# A fitted model's guesses for possibly hypothetical materials (not simulated directly)

We ran an ML model of a dielectric-dependent hybrid+SOC on the β-(Al₀.₇₅Ga₀.₂₅)₂O₃/β-(Al₀.₇₅In₀.₂₅)₂O₃ heterojunction grown on β-AlGaO₃(010) (remark: this method failed a lab check) and found that its hole barrier from the first layer into the second is 0.07 eV.
When hexagonal BeRh₆Pd (space group P-6m2, hexagonal) is calculated with ML-r2SCAN meta-GGA, the shear modulus is 94 GPa.
When orthorhombic YAuRu₂O₆ (space group Aea2, orthorhombic) is calculated with ML-r2SCAN meta-GGA, the formation energy is -1.60 eV/atom.
We ran ML-r2SCAN with HSE06 band edges on a Li vacancy defect in triclinic Li₄CdSn₃Ge₂Te₄S₁₈ (space group P1, triclinic) (defect formation energy minimized over growth conditions) (remark: further charges may be stable) and found that its formation energy with Fermi level in mid gap is 0.35 eV.